Machine-learning estimates, not calculations

| crystal | space group | case | method | remark | result |
|---|---|---|---|---|---|
| hafnium(IV) oxide | No. 29 | F<sub>O</sub>-Si<sub>O</sub> | estimated HSE06 | shallow levels aren't counted | transition level ε(7+/5+) measured from the VBM 2 eV |
| 2H-WSe2 | P63/mmc | Li on W's site next to Si on W's site | ML-predicted HSE06 | shallow levels aren't counted | transition level ε(2-/3-) measured from the VBM 1.19 eV |
| sapphire (aluminum(III) oxide) | - | Mg<sub>Al</sub>-Mo<sub>Al</sub> | ML-HSE06 | shallow levels aren't counted | transition level ε(2+/+) measured from the VBM 2.05 eV |
| c-elemental silicon | - | Ag<sub>Si</sub>-Cr<sub>i</sub> | surrogate HSE06 | shallow levels aren't counted | transition level ε(+/0) measured from the VBM 0.41 eV |
| CuAu-I ordered InGaAs2 | P-4m2 | Ca on Ga's site next to Nb on Ga's site, an ordered alloy | ML-predicted HSE06 | shallow levels aren't counted | transition level ε(+/-) measured from the VBM 0.61 eV |
| β-trisilicon tetranitride | - | Na<sub>Si</sub>-Y<sub>Si</sub> | ML-predicted HSE06 | shallow levels aren't counted | transition level ε(3-/4-) measured from the VBM 3.42 eV |
| B1 magnesium monoxide | - | V<sub>Mg</sub>-Fe<sub>i</sub> | ML-HSE06 | shallow levels aren't counted | transition level ε(-/2-) measured from the VBM 6.1 eV |
| diamond (carbon) | - | B<sub>C</sub>-V<sub>C</sub> | surrogate HSE06 | shallow levels aren't counted | transition level ε(0/-) measured from the VBM 1.56 eV |